Rough figures, taken from calculations and perturbed at random

Formula, Space group, System, Theory, Remark, Result
wurtzite GaN, P63mc, As on N's site next to Be on Ga's site, approximate hybrid DFT (HSE06), As_N–Be_Ga(+4) can rearrange into a lower defect; As_N–Be_Ga(+4) has rearranged away from the named sites; As_N–Be_Ga(+4) may not be converged; As_N–Be_Ga can rearrange into a lower defect, "pairing energy ((As_N–Be_Ga)•••• from As_N• + Be_Ga× + 3 h⁺, isolated defects minus complex) 2.58 eV"
monoclinic HfO2, P21/c, interstitial H next to interstitial H, approximate hybrid DFT (HSE06), -, "pairing energy (Fermi energy at the conduction band edge, isolated defects minus complex) -0.02 eV"
h-BN, P63/mmc, Mg on B's site next to Mg on B's site, approximate hybrid DFT (HSE06), Mg_B–Mg_B(+2) can rearrange into a lower defect; the host may rearrange around Mg_B–Mg_B(+2); Mg_B–Mg_B can rearrange into a lower defect, "pairing energy ((Mg_B–Mg_B)•• from Mg_B• + Mg_B•, isolated defects minus complex) 1.92 eV"
hexagonal La2O3, P-3m1, Ge on La's site next to Hf on La's site, approximate hybrid DFT (HSE06), the host may rearrange around Ge_La–Hf_La(0); a level of Hf_La(0) may be missing, "pairing energy (neutral pair from neutral constituents, isolated defects minus complex) 2.62 eV"
ordered Hf0.5Zr0.5O2, "Pc, no. 7", "La_Hf-Y_Hf pair, an ordered alloy", approximate hybrid DFT (HSE06), the host may rearrange around La_Hf–Y_Hf(+1); the host may rearrange around La_Hf(+1), "pairing energy ((La_Hf–Y_Hf)• from La_Hf• + Y_Hf×, isolated defects minus complex) 0.68 eV"
wurtzite AlN, -, B_Al-Ga_Al pair, approximate hybrid DFT (HSE06), -, "pairing energy ((B_Al–Ga_Al)• from B_Al• + Ga_Al×, isolated defects minus complex) -0.04 eV"
monoclinic O2Zr, "P2_1/c, no. 14", Cl_O-Y_Zr pair, approximate hybrid DFT (HSE06), the host may rearrange around Cl_O–Y_Zr(+2); the host may rearrange around Cl_O(+3), "pairing energy ((Cl_O–Y_Zr)•• from Cl_O••• + Y_Zr′, isolated defects minus complex) 0.48 eV"
4H-SiC, P63mc, B on Si's site next to a vacancy of Si, approximate hybrid DFT (HSE06), B_Si–v_Si(0) can rearrange into a lower defect; B_Si–v_Si can rearrange into a lower defect; v_Si can rearrange into a lower defect, "pairing energy ((B_Si–V_Si)× from B_Si× + V_Si×, isolated defects minus complex) 0.55 eV"
2H-Se2W, -, Mo_W-P_Se pair, approximate hybrid DFT (HSE06), -, "pairing energy (Fermi energy at the valence band edge, isolated defects minus complex) -0.01 eV"
alpha-quartz O2Si, -, N_O-Sn_Si pair, approximate hybrid DFT (HSE06), the host may rearrange around N_O–Sn_Si(+2), "pairing energy ((N_O–Sn_Si)•• from N_O• + Sn_Si× + h⁺, isolated defects minus complex) 1.71 eV"
monoclinic Ga2O3, -, C_O-Cl_O pair, approximate hybrid DFT (HSE06), -, "pairing energy ((C_O–Cl_O)′ from C_O′′ + Cl_O•, isolated defects minus complex) 1.14 eV"
zinc blende Si0.5Ge0.5, -, "P_Si-Sn_Ge pair, an ordered alloy", approximate hybrid DFT (HSE06), P_Si–Sn_Ge(+1) can rearrange into a lower defect; P_Si(+1) can rearrange into a lower defect; Sn_Ge(0) can rearrange into a lower defect, "pairing energy (neutral pair from neutral constituents, isolated defects minus complex) 0.11 eV"
Si-I, -, Bi_Si-Si_i pair, approximate hybrid DFT (HSE06), -, "pairing energy ((Bi_Si–Si_i)′ from Bi_Si× + Si_i′, isolated defects minus complex) 0.45 eV"
wurtzite OZn, "P6_3mc, no. 186", Sn_Zn-Sn_Zn pair, approximate hybrid DFT (HSE06), -, "pairing energy (neutral pair from neutral constituents, isolated defects minus complex) 0.02 eV"
zinc blende CdTe, "F-43m, no. 216", Cl_Te-V_Te pair, approximate hybrid DFT (HSE06), the host may rearrange around Cl_Te–v_Te(+1), "pairing energy ((Cl_Te–V_Te)• from Cl_Te• + V_Te×, isolated defects minus complex) 0.54 eV"
cubic AsGa, -, C_As-V_As pair, approximate hybrid DFT (HSE06), v_As can rearrange into a lower defect, "pairing energy (neutral pair from neutral constituents, isolated defects minus complex) 1.38 eV"